Approximate values from a learned model for real and hypothetical materials.

We ran ML-r²SCAN on a (010)-oriented surface of orthorhombic BiCr3Sc3AsS12 (space group Pnma) (from the bulk band edges) and found that its electron affinity (EA) is 4.96 eV.